Estimates from a network trained on simulations for known or invented materials.

compound	symmetry	theory	atomisation energy per atom [eV/atom]
Si₃₈H₃₀Cl₂O₂P₂Ru	#2	ML-r2SCAN+rVV10	3.85
MgCd₄Te₄S	#160	ML-r²SCAN	2.52
TaMn3Nb8Fe3Ge3W2	P4/mmm	ML-r²SCAN	5.76
Pb₁₁Te₁₆	#115	ML-r2SCAN+rVV10	2.98
Sc₃NiRu₂Zn₂Ga	#38	ML-r²SCAN	4.39
Li₃V₂AgS₁₁	#51	ML-r²SCAN	3.71
Sc₂InPuO₈	#65	ML-r²SCAN	5.88
TaNb₃Ni₈Te₄Se₈	#11	ML-r2SCAN+rVV10	4.71
CoPt2V4	R-3m	ML-r²SCAN	5.39
TaRh₄Zn₅	#123	ML-r²SCAN	4.11
ZnSc3RhAl2O10	C2/c	ML-r²SCAN	6.17
K₂CaTe₂	#115	ML-r2SCAN+rVV10	3.21
KAl₅S₈	#12	ML-r²SCAN	4.35
EuHgZn	#186	ML-r²SCAN	1.89
Zr₄Pd₄Rh₅	#87	ML-r²SCAN	5.86
Rb₄V₂Se₇	#12	ML-r2SCAN+rVV10	3.64
Zr₂Ni₂InSb	#122	ML-r²SCAN	4.99
InCr₃VTe₈	#160	ML-r2SCAN+rVV10	3.40
TiV₂Si₇Au₂N₄	#12	ML-r²SCAN	5.25
BaLiRuP	#21	ML-r2SCAN+rVV10	4.25
TaNb₂Se₄	#33	ML-r²SCAN	5.40
YZrRhCu	#38	ML-r²SCAN	5.29
Hg8Cd7WTe8S8	P1	ML-r2SCAN+rVV10	2.37
AcSbPo	#198	ML-r²SCAN	3.94